ML-r2SCAN+rVV10 gives Rh(100) (Fm-3m) on a MgAl2O4(110) (Fd-3m) substrate an interface dipole of 0.70 eV.
ML-r2SCAN predicts that YBIr2 (Cmcm) has an interband ε2 (1.25 eV) of 26.6.
ML-r2SCAN gives Ti2TaN3 (I4/mmm) a states at Fermi level of 0.406 per eV per atom.
ML-r2SCAN predicts that the (100) Al3SbTe2Se surface (Cmc2_1) has a predicted gap at face of 1.28 eV.